Output of a DFT surrogate for possibly hypothetical materials (not calculations)

ML-DFT (r2SCAN) gives the (10-13) Au3Hf surface (P6_3/mmc, No. 194) an E_vac − E_F of 4.60 eV. ML-DFT (r2SCAN) gives the (2 2 1) TaRh3 surface (Pm-3m, No. 221) an E_vac − E_F of 4.47 eV. ML-DFT (r2SCAN) predicts that the (1 1 0) NdFe4Al8 surface (I4/mmm, No. 139) has an E_vac − E_F of 3.79 eV. ML-DFT (r2SCAN) gives the (30-31) Zr3Ti3CoAs2 surface (P-62m, No. 189) an E_vac − E_F of 3.72 eV. ML-DFT (r2SCAN) predicts that the (211) surface of NaCa4ZrSi2 (I4/mcm) has an E_vac − E_F of 2.72 eV. ML-DFT (r2SCAN) predicts that the (1 0 0) Ca2Pd2B surface (C2/c, No. 15) has an E_vac − E_F of 2.89 eV. ML-DFT (r2SCAN) predicts that the (0001) W5MnB18 surface (P3m1, No. 156) has an E_vac − E_F of 4.92 eV. ML-DFT (r2SCAN) predicts that the (210) surface of Zn3Ga (Pm-3m) has an E_vac − E_F of 4.25 eV. ML-DFT (r2SCAN) gives the (1 0 1) Sc4Ru3Pd surface (P4/mmm, No. 123) an E_vac − E_F of 3.61 eV. ML-DFT (r2SCAN) gives the (0 1 1) La6NiRh2 surface (P2_1/c, No. 14) an E_vac − E_F of 2.69 eV. ML-DFT (r2SCAN) predicts that the (2 0 1) LaRh3Pt2 surface (Cmmm, No. 65) has an E_vac − E_F of 4.19 eV. ML-DFT (r2SCAN) gives the (0 0 1) Mn5In3 surface (Fmmm, No. 69) an E_vac − E_F of 4.17 eV. ML-DFT (r2SCAN) predicts that the (100) surface of La2Pd4Au3 (P42/mnm) has an E_vac − E_F of 3.79 eV. ML-DFT (r2SCAN) predicts that the (110) surface of NiIr2 (Immm) has an E_vac − E_F of 5.42 eV. ML-DFT (r2SCAN) predicts that the (10-11) CaPd3Ga2 surface (P6/mmm, No. 191) has an E_vac − E_F of 4.13 eV. ML-r2SCAN+rVV10 predicts that the (1 0 0) yttrium monosilicide surface (Cmcm, No. 63) has an E_vac − E_F of 2.80 eV. ML-r2SCAN+rVV10 gives the (0001) Sr2Ni2Ge surface (R-3m, No. 166) an E_vac − E_F of 3.20 eV. ML-DFT (r2SCAN) gives the (0 0 1) Zr2Pd3 surface (P4/nmm, No. 129) an E_vac − E_F of 4.58 eV. ML-DFT (r2SCAN) predicts that the (0001) TaAlGa8 surface (P-31c, No. 163) has an E_vac − E_F of 4.24 eV. ML-DFT (r2SCAN) predicts that the (0001) RbScPt2Sb2 surface (P6_3/mmc, No. 194) has an E_vac − E_F of 1.35 eV. ML-DFT (r2SCAN) gives the (0 0 1) SrAgAu6 surface (Pmma, No. 51) an E_vac − E_F of 4.12 eV. ML-DFT (r2SCAN) predicts that the (3 2 1) Rh3W surface (Pm-3n, No. 223) has an E_vac − E_F of 4.56 eV. ML-DFT (r2SCAN) predicts that the (1 0 0) Fe4Co3 surface (P4/mmm, No. 123) has an E_vac − E_F of 4.13 eV. ML-DFT (r2SCAN) predicts that the (1 0 0) zirconium monosilicide surface (Cmcm, No. 63) has an E_vac − E_F of 3.35 eV. ML-r2SCAN+rVV10 gives the (0 0 1) CsGa3Zr3S3 surface (Immm, No. 71) an E_vac − E_F of 1.34 eV. ML-DFT (r2SCAN) predicts that the (111) surface of ScAsTe (Cmcm) has an E_vac − E_F of 4.71 eV. ML-DFT-PBEsol predicts that the (310) surface of Ni3AuC (Pm-3m) has an E_vac − E_F of 4.99 eV. ML-DFT (r2SCAN) gives the (0 0 1) Fe4GeSi surface (P4/nmm, No. 129) an E_vac − E_F of 4.55 eV. ML-DFT (r2SCAN) predicts that the (10-16) GdPd2Bi surface (P6_3/mmc, No. 194) has an E_vac − E_F of 3.74 eV. ML-DFT (r2SCAN) gives the (14-50) surface of LaNbSn2 (R3) an E_vac − E_F of 3.69 eV. ML-DFT (r2SCAN) predicts that the (105) surface of K3As4P2Ru6 (I4/mmm) has an E_vac − E_F of 3.39 eV. ML-r2SCAN+rVV10 gives the (1 0 1) La4SnPSe2 surface (P2/m, No. 10) an E_vac − E_F of 2.97 eV.